compound & method & remark & formation energy [eV/atom] \\
\hline
a-AlO$_{1.147}$N$_{0.235}$ & ML-DFT (r2SCAN) & a learned potential made the glass & -2.7 \\